Rough figures, taken from calculations and perturbed at random

monoclinic ZrO2 (space group P21/c), nearest-neighbor pair of substitutional Ti on the Zr sublattice and Ge at a Zr site / approximate HSE06 / binding energy (positive if they attract) (Fermi level at the conduction band's bottom): 0 eV
Hf0.5Zr0.5O2 in hafnia's polar orthorhombic form, with Hf and Zr in alternate (001) planes, Ti_Hf-H_i pair / approximate HSE06 / defect-pair binding energy for Ti_Hf(-1) + H_i(-1) → Ti_Hf–H_i(-2): -0.04 eV
rock-salt MgO, Ni_Mg bound to a nearest-neighbour Mg vacancy with charge -2, unpaired electrons: 2 / approximate r2SCAN / migration energy (in all three dimensions): 2.3 eV
4H-SiC, As substituting for Si next to S in place of one C atom / approximate HSE06 / complex binding energy, As_Si(+1) + S_C(0) → As_Si–S_C(+1): 1.42 eV